A fitted model's guesses for possibly hypothetical materials (not calculations):

With ML-r2SCAN+rVV10, we obtain for Sn5Ge2Pb3Se5S5 (P3, No. 143) a predicted electronic band gap of 0.83 eV.
Calculations on Ga2Sn2O7 (gallium tin oxide) (Fdd2, No. 43) with ML-DFT (r2SCAN) yield a predicted electronic band gap of 2.09 eV.